Values estimated by a neural network for possibly hypothetical materials

## Mg3Sn2MoO9 (C2/m)
ML-r2SCAN+U results
remark: without LO-TO splitting
top zone-centre optical mode: 743 1/cm